formula & space group & method & photon energy hν at the 1 per micron onset of direct absorption [eV] \\
\hline
Li2MgF4 & C2/m & ML-r²SCAN shifted to the HSE06 gap & 9.62 \\